Task: estimate the ML-r2SCAN meta-GGA result for a neutral N vacancy in Ca7ZrN6 (Ibam) (N-rich).
Answer: defect formation enthalpy ΔHf 2.93 eV

Q: What does ML-r²SCAN+rVV10 give for the (100) facet of LiSrAgSiTe4 (I-4)?
A: The ionisation energy is 5.33 eV.

Task: estimate the ML-r2SCAN meta-GGA result for ZnIn6Ga (Amm2).
Answer: plasma energy ħω_p 8.65 eV

Task: estimate the ML-r²SCAN+rVV10 result for rhombohedral Bi2Te3(0001) on top of β-BaCu4S3(021) (remark: this method failed a lab check).
Answer: interfacial work of separation 0.43 J/m2

Task: estimate the ML-HSE06 hybrid DFT result for Fr2Al2GeTeO9 (P21/m) (remark: without LO-TO splitting).
Answer: top zone-centre optical mode 917 cm-1

Task: estimate the ML-r²SCAN+rVV10 result for amorphous zinc-silicon-nitrogen (55 at.% Zn, 18 at.% Si and 27 at.% N, 2.115 g/cc) (remark: a learned potential made the glass).
Answer: Young's modulus of elasticity 102 GPa

Q: What does ML-r2SCAN meta-GGA give for the (100) facet of Pt5ZnP (P2_1/c)?
A: The WF is 5.14 eV.

Q: What does ML-r²SCAN with HSE06 band edges give for C on As's site in Ga3AlAs4 (P-43m) (remark: further charges may be stable)?
A: The acceptor ionization energy (0/-1) is 0.03 eV.

Q: What does ML-HSE06 with spin–orbit coupling give for Si0.96875Sn0.03125/Si0.75Ge0.25 on InP(001) (remark: this method failed a lab check)?
A: The VBO (Si0.96875Sn0.03125 − Si0.75Ge0.25) is -0.08 eV.

Task: estimate the ML-r2SCAN meta-GGA result for the (001) facet of Rb2BaSn2O6 (I4/mmm) (from the bulk band edges).
Answer: ionisation energy 3.41 eV

Q: What does ML-r2SCAN meta-GGA give for MgCo5Au (P3)?
A: The plasma energy ħω_p is 5.13 eV.

Task: estimate the ML-HSE06 hybrid DFT result for Li8Ti2VRe2N11 (P2_1/c).
Answer: predicted energy gap 1.10 eV